Estimates, from a fitted model

# ML-estimated incompressibility [GPa]; ML-estimated formation enthalpy [eV per atom]
CaInPb: 39.1 -0.45
K2FeSiO5: 54 -2.30
Mg0.97Pb0.03: 35.8 -0.02
Nb17N15: 287 -1.13
Yb3Zn11: 64 -0.32
EuAl9Ru2: 103 -0.48
CuSbSeO: 79 -0.71
Na1.002Al0.354Ga0.67Si1.979O6 [C2/c, no. 15]: 124 -2.93
CsHfSP: 41.9 -1.41
Ca1.01Si0.49Sn1.01Ge0.49Ru0.01O5: 125 -2.59
Sm4CN3: 147 -1.42
LuVTe4: 34.3 -0.76
ZrMnAs: 119 -0.89
Sr3Pt: 23.8 -0.53
ZnTiF6 [R-3]: 21.1 -3.26
Rb2Mg(SiO3)2 [R-3m, no. 166]: 73 -2.94
Ba4P2O: 42.3 -1.63
Bi0.65Sb0.35: 35.7 -0.02
Sr2LiCoGe2: 44.6 -0.52
LaVS4: 52 -1.50
CSe2 (carbon diselenide): 5.8 0.55
Sb1.9Cr0.1Te3: 35.3 -0.13
Pt(CO)2: 28.0 -0.54
Cr2HgMo4Se2S10: 62 -0.80